Read every value below as a machine-learned estimate of what the stated method would give, not as a calculation or measurement. Some random noise has been added.

The table lists the surrogate HSE06 interstitial trapping energy (energy before capture minus energy after, neutral charge states throughout) for Ge containing the B_i defect attached to the vacancy-dopant cluster In4V as about 2.2 eV.
Turning to B-type pentoxide-type Nb2O5(111) coated with Os(0001), with an amount of Cl equivalent to 0.38 ML at the boundary (remark: not checked against measurements), the surrogate r2SCAN film-substrate work of separation (including relaxation, with the impurity remaining on the surface where it is more stable) amounts to 0.2 J/m2.
In surrogate HSE06, the pair binding strength (energy by which the neutral pair lies below its separate neutral constituents) associated with the nearest-neighbour pair of a single F atom replacing O and one Ag atom in place of a host Sn atom in SnO2 (P42/mnm) is 2.4 eV.
[surrogate HSE06] The pair binding strength (energy by which the neutral pair lies below its separate neutral constituents) for the first-neighbour pair formed by one Pd atom in an interstitial position and an extra Au atom between lattice sites in SiGe (F-43m) is 1.0 eV.
For substitutional Ga at an interface site in the ZrW2/Si(111) stack (remark: an idealized interface), the interface segregation energy at the surrogate r2SCAN level of theory is -1.0 eV.
For Se on the C sublattice as a nearest neighbour of Br occupying one C site in 3C-SiC, the surrogate HSE06 binding energy (drop in energy from two distant neutral defects to one neutral pair) is -0.2 eV.
Our surrogate r2SCAN estimate of the segregation energy for As on a host lattice site at an interface site in the amorphous Al2Mg2O5/Si(001) stack (remark: an idealized interface; a learned potential made the glass) is -0.60 eV.
For the pair binding strength (energy by which the neutral pair lies below its separate neutral constituents) of the centre in bulk hexagonal BN resulting from the capture of the Mo interstitial by the B monovacancy, surrogate HSE06 yields 8.2 eV.
Within the surrogate HSE06 approximation, the pair binding energy (neutral charge states, negative if unbound) for a pair of adjacent defects in SiGe (F-43m) comprising the Zn_i defect and H occupying one Ge site takes the value 4.1 eV.
Turning to Rh(001) in contact with 4H-type SiC(10-10) across an interface containing H at 12.9 atoms per nm² (remark: this method failed its lab check), the surrogate r2SCAN+rVV10 interfacial work of separation amounts to about 1.55 J/m².
In surrogate HSE06, the binding energy (drop in energy from two distant neutral defects to one neutral pair) associated with an extra C atom between lattice sites as a nearest neighbour of substitutional B on the Ga site in wurtzite GaN is 2.3 eV.
For the incremental interstitial binding energy of an extra Na atom between lattice sites trapped by a dopant-vacancy complex of composition Zn3V in germanium (remark: all defects neutral), surrogate HSE06 yields about 2.0 eV.
The interface segregation energy (referenced to the dopant inside the semiconductor, negative if the best interface site attracts it) for interstitial Co at the Si(001) face beneath a layer of amorphous SiO1.22N0.52 (remark: an idealized interface; a learned potential made the glass), according to surrogate r2SCAN, is -0.2 eV.
The table lists the surrogate r2SCAN work of separation (relaxed separated slabs minus the joined interface, per unit area, with the impurity on its preferred side) for a layer of Cu(111) on a substrate of B-ended Mo2B(001) (CuAl2 structure) with Cl impurities at 1.2e15 cm⁻² sandwiched between them (remark: not checked against measurements) as 1.3 J/m².
According to surrogate r2SCAN, the segregation energy for an interstitial Sc atom sitting between the ZrGe2 (C49) film and the Ge(110) surface (remark: an idealized interface) equals -2.54 eV.
Checked the surrogate r2SCAN segregation energy (energy change on moving the dopant from inside the semiconductor to its most stable interface site) for the Zn interstitial at the interface that Ge(110) forms with HfSi2 (C49) (remark: an idealized interface) and got -2.2 eV.
In the surrogate HSE06 description of SnO2 with the Pt_Sn substitutional defect sitting right next to the N_O substitutional defect, the neutral-state binding energy is 0.8 eV.
